Values estimated by a neural network for materials that may not exist (not first-principles results):

amorphous Ni60Co19W21
functional: ML-DFT-r2SCAN
remark: a learned potential made the glass; the modulus is about 15% above a fully relaxed glass's
Young's modulus (Y): 160 GPa

orthorhombic Au8VFe2Tc in Pmmm, (021) slab
functional: ML-r2SCAN+rVV10
γ_surf: 1.48 J m⁻²